Estimates, from a fitted model

For each compound: ML-estimated compression modulus [GPa]; ML-estimated highest phonon frequency [cm⁻¹]; ML-estimated volume per atom [Å³]; ML-estimated heat conductivity [W/(m K)]
BaC0.96Ge0.04O3 50 1526 15.0 1.9
BiMg 35 188 29 16
OsAlBa2O6 160 768 12.7 3.9
TaLaSr2O6 130 759 14.9 1.8
Mn2Si (space group Fm-3m, No. 225) 160 403 11.7 9
Zn0.96Ag0.0018Cu0.0282Pb0.01CO3 130 1491 9.5 3.4
Sr2Cr2Fe2O11 70 902 13.6 2.7
MnFe0.8Co1.2Si 210 353 11.2 11
NiCr (space group P6_3/mmc, No. 194) 190 267 11.4 41
PbIr2 190 190 17.0 7.3
TaSrSe3 53 243 25 3.3
V2BeO6 37 1112 12.4 4.3
Pt3N4 200 864 12.0 38
WCl2O2 (space group Cmcm, No. 63) 30 1032 21 2.6
Ti0.836Nb0.228S0.8798Se0.0562 120 396 16.1 4.7
MnBaH9 27 2015 10.0 2.2